{"compound": "Ag2 Al2 Ge1 S6", "space_group": "Fddd, orthorhombic", "method": "ML-r2SCAN", "remark": "without LO-TO splitting", "highest optical phonon frequency at Γ [1/cm]": 472}
{"compound": "K2LiVO4", "space_group": "P21/c", "method": "ML-r2SCAN", "remark": "without LO-TO splitting", "highest optical phonon frequency at Γ [1/cm]": 915}
{"compound": "Y3BiO7", "space_group": "Cmcm", "method": "ML-r2SCAN", "remark": "without LO-TO splitting", "highest optical phonon frequency at Γ [1/cm]": 710}
{"compound": "Fe5 I8 Te2", "space_group": "Cm, monoclinic", "method": "ML-r2SCAN+U+rVV10", "remark": "without LO-TO splitting", "highest optical phonon frequency at Γ [1/cm]": 240}